Neural-network predictions for possibly hypothetical materials.

Q: What does ML-r2SCAN+rVV10 with HSE06 band edges give for trigonal SrZn2P2(0001) grown on cubic beryllium selenide (111)A?
A: The valence offset (film less substrate) is 0.74 eV.

Q: What does ML-r2SCAN+rVV10 with HSE06 band edges give for monoclinic arsenic triselenide (010) grown on zinc-blende aluminum antimonide (110)?
A: The valence offset (film less substrate) is -0.77 eV.

Q: What does ML-r2SCAN+rVV10 with HSE06 band edges give for hexagonal indium nitride (11-20) grown on hexagonal CaAgP(10-10)?
A: The valence offset (film less substrate) is -1.60 eV.

Q: What does ML-r2SCAN+rVV10 with HSE06 band edges give for β-SiB3(100) grown on cuprite cuprous oxide (110), lattice match 3?
A: The valence offset (film less substrate) is 0.08 eV.

Task: estimate the ML-r2SCAN+rVV10 with HSE06 band edges result for R-3m BaTiF6(11-20) on R-3m RbHoSe2(10-11) (remark: 4f levels left out).
Answer: valence offset (film less substrate) -5.59 eV

Q: What does ML-r2SCAN+rVV10 with HSE06 band edges give for tetragonal germanium dioxide (100) grown on triclinic Te3SeO8(001)?
A: The valence offset (film less substrate) is -1.94 eV.

Q: What does ML-r2SCAN+rVV10 with HSE06 band edges give for monoclinic zinc metasilicate (100) grown on trigonal tellurium(10-10)?
A: The valence offset (film less substrate) is -2.39 eV.

Task: estimate the ML-r2SCAN+rVV10 with HSE06 band edges result for antifluorite magnesium silicide (110) grown on cubic Ca3SnO(110).
Answer: valence offset (film less substrate) -0.82 eV